Surrogate-model predictions for real and hypothetical materials:

[ML-r2SCAN] La3ScS6 [Pnnm]: mean electron effective mass = 0.58 electron masses
[ML-r²SCAN+U+rVV10] CsNaUCl6 [P-31c]: mean electron effective mass = 44 electron masses
[ML-HSE06 with spin-orbit coupling where it matters, over all directions] Mg6CdZnO8 [P4/mmm]: mean electron effective mass = 0.33 electron masses
[ML-r2SCAN] K2LiPO4 [C2/m]: mean electron effective mass = 0.53 electron masses
[ML-r²SCAN, without spin-orbit coupling, over all directions] Bi3GaO6 [Cmc2_1]: mean electron effective mass = 0.97 electron masses
[ML-r2SCAN] Li8TaP7S16O8 [P-1]: mean electron effective mass = 10.9 electron masses
[ML-r²SCAN+rVV10] Ba2MgP2 [Cmc2_1]: mean electron effective mass = 0.44 electron masses
[ML-r²SCAN+U] GaMoS3 [C2/c]: mean electron effective mass = 1.58 electron masses
[ML-r²SCAN+U] SrZnCr(PO4)2 [P-1]: mean electron effective mass = 0.76 electron masses
[ML-r2SCAN] BaP2O6 [C2/c]: mean electron effective mass = 0.52 electron masses
[ML-r²SCAN+U] Sc4TaFe4Ru3O20 [P2_1/c]: mean electron effective mass = 6.6 electron masses
[ML-r²SCAN+rVV10] TlBeYI6 [P3]: mean electron effective mass = 1.70 electron masses